Estimates, from a fitted model

For each compound: ML-estimated bandgap [eV]; ML-estimated bulk modulus [GPa]; ML-estimated coefficient of linear thermal expansion [10⁻⁶/K]; ML-estimated melting point [kelvin]
Mg2.75Zn0.25As2 = 1.9 54 14.5 1569
NaSn2BiO6 = 3.1 150 9.5 1567
In0.5Al0.5F3 (R-3c) = 8.1 23 24.7 1276
TaHN2 = 2.2 150 7.8 1532
CuGa0.5In0.5O2 = 2.2 170 6.6 1715
Ba3GaN6TaTi = 2.1 110 9.7 1850
W0.88Mo0.12O2 = 1.0 260 5.2 1997
Mo2NiO8Rb2 = 2.8 33 22.2 1279
PbFBr0.36I0.64 = 2.9 32 25.7 785
Li2Cu5Ge4O14 = 2.9 78 8.9 1397
CsCdPS3 (P21/c) = 3.1 21 20.7 956
Ba2HgPSb = 0.63 37 15.2 1270
K4Hf1.62Mn1.38S14 = 2.1 26 20.7 1024
K0.2Li0.8LaPdO3 = 1.6 100 11.9 1732
Ba2MgSb2 (Cmc21) = 1.0 31 15.0 1406
CdSiAg2S4 = 2.7 61 6.7 1206
Ag2Se3Si (Cmc21) = 1.9 47 9.5 928
Ag1.88Ba6Sn5.12S16 = 2.0 38 13.0 1231
P4Sn4Ru = 0.8 80 9.7 1110
GeSe0.93S0.07 = 1.2 36 14.2 851
Ag3Cs2InO4 (Pnnm) = 2.2 40 18.4 1022
CoV2O5.9S0.1 = 1.5 64 12.2 1213
Cs2DyNa3Te4 = 2.4 18 27.6 1200
CeFS0.85Se0.15 = 2.1 90 14.4 1986